Learned estimates of DFT results for real and hypothetical materials (not simulated directly)

Within ML-DFT (r2SCAN), Sn at infinite dilution in hexagonal La (P63/mmc) is found to have an enthalpy of dissolution of the solute from its elemental form of -1.78 eV.
Substitutional C on the S site in monoclinic Sr3B2S6 (C2/c) was studied in ML-r2SCAN with HSE06 band edges (remark: further charges may be stable), where its ε(-/0) − Ev equals 2.06 eV.
Within ML-r2SCAN and r2SCAN+rVV10, monoclinic In2SiS4 (C2/m) is found to have a high-frequency relative permittivity of 9.9.
A neutral missing Fe atom in trigonal Fe2Ge (P-3m1) (Fe-rich growth conditions) was studied in ML-DFT (r2SCAN), where its formation enthalpy equals 0.04 eV.
Mg3(AsO4)2 (P21/c) was studied in ML-DFT (r2SCAN), where its average linear thermal expansion coefficient at 300 K equals 7.9 ×10⁻⁶ K⁻¹.
Within ML-r2SCAN and HSE06, orthorhombic CaInNSe (Pnma) is found to have a static k value of 14.2.
Within ML-DFT (r2SCAN), amorphous Si81As19 oxynitride with 39% N (remark: a learned potential made the glass) is found to have an energy of formation (E_form) of -1.96 eV atom⁻¹.
Within ML-r2SCAN+rVV10 with HSE06 band edges, the Fm-3m PbS(110)/Fm-3m BaTe(100) interface is found to have a valence band offset Ev(PbS) − Ev(BaTe) of 0.51 eV.
Within ML-HSE06 + spin-orbit coupling, the Mg0.8125Hg0.1875S–Al0.5625In0.4375As heterointerface on a (110) In0.25Al0.75As substrate (remark: this method failed a lab check) is found to have a valence band offset Ev(Hg0.1875Mg0.8125S) − Ev(In0.4375Al0.5625As) of -1.71 eV.
orthorhombic TaNiAl (Amm2) was studied in ML-DFT (r2SCAN), where its estimated energy band gap equals 0.00 eV.
Within ML-DFT (r2SCAN), rhombohedral ZnGaPS (R3m) is found to have a bulk modulus B of 82 GPa.
triclinic Hf6O9(BO3)N (P1) was studied in ML-DFT (r2SCAN) (remark: without LO-TO splitting), where its ω_max(Γ) equals 1057 1/cm.